Read every value below as a machine-learned estimate of what the stated method would give, not as a calculation or measurement. Some random noise has been added.

The estimated r2SCAN data give the segregation energy (final minus initial energy as the dopant leaves the semiconductor interior for the best interface site) for a single Ni interstitial located at the Si(001)/Hf (hcp) boundary (remark: an idealized interface) as about -2.1 eV.
System: one Ca atom in place of a host Ge atom and an interstitial Hf atom side by side in SiGe, ordered as zinc blende (the real alloy is random) (remark: all defects neutral); functional: estimated HSE06; pair binding energy: about 2.6 eV.
In the estimated HSE06 description of the defect in Ge made by adding interstitial Cr to a cluster of two Bi substituted next to a vacancy (remark: all defects neutral), the interstitial-to-cluster binding energy is 1.99 eV.
In this work, the work of separation (relaxed, with the impurity staying on whichever surface gives the lower energy) for a film of Ir(001) on rutile-type TiO2(100) with N at 4.9 atoms per nm² at the interface (remark: this method failed a lab check: a work of adhesion's change between two substrates) at the estimated r2SCAN+rVV10 level is 0.7 J/m².
Property: interfacial work of separation; system: Pt(111) in contact with rutile-type RuO2(100) across an interface containing 8.7 atoms of H per square nanometre (remark: not checked against measurements); estimated r2SCAN value: 1.0 J/m2.
With the estimated r2SCAN functional, the interfacial work of separation for the Sn(100)/TaSi2(10-11) (C40 structure) interface after the addition of Mn impurities at 1.4e15 cm⁻² (remark: not checked against measurements) works out to 2.37 J/m².
Within the estimated HSE06 approximation, the neutral binding energy (referenced to the two isolated neutral defects, positive if pairing is favoured) for the nearest-neighbour pair of the Hf_Si substitutional defect and an extra B atom between lattice sites in SiGe takes the value 1.06 eV.
Checked the estimated r2SCAN+rVV10 work of adhesion (energy per area to part the interface into relaxed surfaces, leaving the impurity where the energy is lower) for the interface between Pt(001) and Li-ended LiAlO2(101) (γ-LiAlO2 structure) containing P at a dose of 5.6e14 cm^-2 (remark: this method failed a lab check: a work of adhesion's change between two substrates) and got 0.9 J/m2.
